# Machine-learning estimates for materials that may not exist (not first-principles results)

With an ML model of a dielectric-dependent hybrid+SOC, we obtain for β-(Al<sub>x</sub>Ga<sub>1−x</sub>)<sub>2</sub>O<sub>3</sub> (x = 0.25)/β-Al<sub>x</sub>In<sub>1−x</sub>GaO<sub>3</sub> (x = 0.75), (001) orientation, at the in-plane lattice constant of β-Ga<sub>2</sub>O<sub>3</sub> (remark: this method failed a lab check) a hole barrier from the first layer into the second of 0.06 eV.

With ML-r2SCAN+rVV10 with HSE06 band edges, we obtain for Fm-3m HfO2(111) on Pm-3m KHgF3(110) a valence offset (film less substrate) of 0.05 eV.

Calculations on Se and Bi on each other's sites in orthorhombic Bi<sub>4</sub>Se<sub>3</sub>S<sub>3</sub> (Pmc2<sub>1</sub>, #26) (charge: 0) with ML-r2SCAN meta-GGA yield an energy to exchange two nearby atoms of 2.14 eV.

With ML-r2SCAN+rVV10, we obtain for the (100) surface plane of cuprite Cu<sub>2</sub>O an ionization energy of 5.00 eV.

With ML-r2SCAN+rVV10, we obtain for the Ti-terminated Ti<sub>3</sub>SiC<sub>2</sub>(0001) (312 MAX type)/CuAu(101) interface (remark: this method failed a lab check) a work of separation of 4.16 J/m².

With ML-r2SCAN+rVV10, we obtain for tetragonal Cu<sub>3</sub>VY<sub>3</sub>Te<sub>8</sub> (P-4m2, #115) a shear modulus of 20.6 GPa.

Calculations on the (100) surface plane of tetragonal Mg<sub>5</sub>TeS<sub>4</sub> (I4/mmm, #139) with ML-r2SCAN meta-GGA yield an ionization energy of 5.00 eV.

With ML-HSE06 hybrid DFT, we obtain for the antimony self-interstitial (Sb<sub>i</sub>) in monoclinic In<sub>2</sub>GaSb<sub>3</sub> (Cc, #9) (remark: further charges may be stable) a transition level above valence band (0/-1) of 0.47 eV.

With ML-r2SCAN meta-GGA, we obtain for La2MgO2Se2 (P-4m2) a hole mass of 1.20 m_e.

With ML-HSE06+SOC, we obtain for GaAs<sub>1−x</sub>P<sub>x</sub> (x = 0.875)/In<sub>x</sub>Al<sub>1−x</sub>As (x = 0.5), (001) orientation, at the in-plane lattice constant of AlP<sub>0.25</sub>Sb<sub>0.75</sub> (remark: this method failed a lab check) a hole barrier from the first layer into the second of 0.30 eV.

With ML-HSE06 hybrid DFT, we obtain for a copper-on-aluminum antisite (CuAl) in tetragonal Al<sub>3</sub>CuP<sub>2</sub>Te<sub>2</sub> (P-4m2, #115) (remark: further charges may be stable) a transition level above valence band (0/-1) of 0.03 eV.

With ML-r2SCAN meta-GGA, we obtain for Rh-doped Pd at 800 K a free energy of segregation to grain boundaries of -0.11 eV.

With ML-r2SCAN meta-GGA, we obtain for Ca3ScPS3 (I4/mmm) a hole mass of 0.46 m_e.

Calculations on amorphous Si63Al25Ba12 oxynitride with 72% N with ML-r2SCAN meta-GGA (remark: a learned potential made the glass) yield a static dielectric constant of 9.6.

With ML-HSE06+SOC, we obtain for Al0.5Ga0.5P/In0.1875Al0.25Ga0.5625As on GaAs(001) (remark: this method failed a lab check) an electron barrier from the first layer into the second of 0.17 eV.

Calculations on amorphous Te56Nb40Ti4 oxide with ML-r2SCAN with HSE06's shift (remark: a learned potential made the glass; this method failed a lab check) yield an estimated Tauc gap of 3.64 eV.

Calculations on ZnCl2 (I-42d) with ML-r2SCAN meta-GGA yield an estimated band gap of 4.71 eV.

Calculations on hexagonal VTi<sub>6</sub>Te<sub>2</sub> (P-62m, #189) with ML-r2SCAN meta-GGA yield an estimated band gap of 0.00 eV.

With ML-r2SCAN with HSE06's shift, we obtain for glassy As<sub>19</sub>P<sub>17</sub>Ga<sub>4</sub>Se<sub>60</sub> (remark: a learned potential made the glass; this method failed a lab check) an estimated Tauc gap of 1.61 eV.

Calculations on the (010) surface of Cs3MgSn2Br9 (Ima2) with ML-r2SCAN+rVV10 yield a surface energy of 0.18 J/m².

With ML-HSE06+SOC, we obtain for AlAs<sub>1−x</sub>P<sub>x</sub> (x = 0.8125)/AlAs<sub>1−x</sub>P<sub>x</sub> (x = 0.4375), (001) orientation, at the in-plane lattice constant of GaAs (remark: this method failed a lab check) a hole barrier from the first layer into the second of -0.12 eV.

Calculations on an orthorhombic RuB<sub>2</sub>(001)/cubic RbBr(110) stack with ML-r2SCAN+rVV10 (remark: this method failed a lab check) yield a work of separation of 0.63 J/m².

Calculations on the (113) surface of ThRu2P2 (P4/nmm) with ML-r2SCAN meta-GGA yield a surface energy of 1.57 J/m².

Calculations on glassy 46.3Ta<sub>2</sub>O<sub>5</sub>–37.4ZrO<sub>2</sub>–16.3Al<sub>2</sub>O<sub>3</sub> (mol%) with ML-r2SCAN+rVV10 (remark: a learned potential made the glass) yield a density of 6.58 g/cm³.

With ML-r2SCAN meta-GGA, we obtain for a neutral missing tantalum atom (VTa) in orthorhombic TaY<sub>3</sub> (Pnma, #62) (Ta-rich) a formation energy of 1.50 eV.

Calculations on amorphous Sb53Si20Te27 with ML-r2SCAN with HSE06's shift (remark: a learned potential made the glass; this method failed a lab check) yield an estimated Tauc gap of 0.36 eV.

With ML-r2SCAN meta-GGA, we obtain for triclinic SiGe<sub>2</sub>N<sub>4</sub> (P-1, #2) an electron effective mass of 0.33 electron masses.

With ML-HSE06+SOC, we obtain for GaAs/In<sub>0.5</sub>Al<sub>0.5</sub>As<sub>0.1875</sub>P<sub>0.8125</sub>, (001) orientation, at the in-plane lattice constant of GaAs (remark: this method failed a lab check) a hole barrier from the first layer into the second of 0.61 eV.

Calculations on cubic In<sub>6</sub>PtGe<sub>2</sub>O<sub>9</sub> (Fm-3m, #225) (at 300 K) with ML-r2SCAN meta-GGA yield an isotopically pure lattice thermal conductivity of 3.21 W/(m K).

Calculations on NaZn2(HPO4)(PO4) (P-1) with ML-r2SCAN meta-GGA yield a formation energy of -2.11 eV per atom.

Calculations on Rb vacancy in RbCdSb (P4/nmm) (in the growth that favours it most) with ML-r2SCAN+rVV10 with HSE06 band edges (remark: further charges may be stable) yield a formation energy with Fermi level in mid gap of 0.49 eV.

With ML-r2SCAN+rVV10, we obtain for CsZn15In4Cu12Ni3 (R3m) a plasma frequency of 5.05 eV.